Surrogate-model predictions for materials that may not exist (not calculations):

CsGdHgGeS$_{6}$ [No. 15] by ML-r2SCAN+rVV10 → bulk modulus (K) 25 GPa
Ca2AlAmO5 [Cmc21] by ML-r2SCAN meta-GGA → bulk modulus (K) 109 GPa
ScMgIrPt [No. 99] by ML-r2SCAN meta-GGA → bulk modulus (K) 152 GPa
RbGe3Bi8O22 [Pban] by ML-r2SCAN meta-GGA → bulk modulus (K) 90 GPa
PrAlO3 [Cmcm] by ML-r2SCAN meta-GGA → bulk modulus (K) 127 GPa
ZrYZnAl [No. 99] by ML-r2SCAN meta-GGA → bulk modulus (K) 84 GPa
Ag$_{3}$TaF$_{8}$ [No. 15] by ML-r2SCAN meta-GGA → bulk modulus (K) 43 GPa
SrLa$_{5}$ [No. 123] by ML-r2SCAN meta-GGA → bulk modulus (K) 19 GPa